Learned estimates of DFT results for real and hypothetical materials (not simulated directly)

ML-r2SCAN+rVV10 run on Co (0001) coating on Si-terminated Ti3SiC2 (0001) finished: interlayer distance at the interface = 1.87 Å